ML estimates for real and hypothetical materials:

When Ba2RhGe3 in Fmmm is calculated with ML-r²SCAN, the width of hyperbolic range is 0.01 eV.
We ran ML-r²SCAN on SrPd5Sn in P4/mmm and found that its width of hyperbolic range is 0.00 eV.